Wherever a method is named below, the value is a machine-learned estimate of what it would give, not a calculation or measurement. Some random noise has been added.

The defect binding energy (pair and separate parts all uncharged, positive means bound) obtained with ML-predicted HSE06 for bulk 2H-MoS2 containing As substituting for S and Cu occupying one Mo site as nearest neighbours is 0.3 eV.
For bulk 2H-WSe2 in which a single W vacancy has captured an extra W atom between lattice sites, the pair dissociation energy (energy needed to split the neutral pair into isolated neutral defects) expected from ML-predicted HSE06 is about 6.4 eV.
ML-predicted HSE06 predicts the association energy (energy released on pairing, with all species neutral) for monolayer WSe2 with the P_Se substitutional defect sitting right next to Si occupying one Se site to be 0.8 eV.
The neutral-state binding energy that ML-predicted HSE06 assigns to the Zn vacancy and a single Ti atom replacing Zn in adjacent positions in the zinc-blende ZnTe lattice is 2.7 eV.
Checked the ML-predicted HSE06 defect binding energy (pair and separate parts all uncharged, positive means bound) for the Y_Cu substitutional defect paired with a single Al interstitial at nearest-neighbour distance in cuprite Cu2O and got 1.1 eV.
The short answer is that the ML-predicted HSE06 defect-defect binding energy for the 1NN complex of Au at a site normally held by Zr with F at a site normally held by O in ZrO2 (P21/c) (remark: all defects neutral) is 3.9 eV.
The value we adopt for the ML-predicted HSE06 neutral-state binding energy of the nearest-neighbour configuration of a single Pt atom replacing Si and a vacant Si site in 3C-SiC is 1.50 eV.
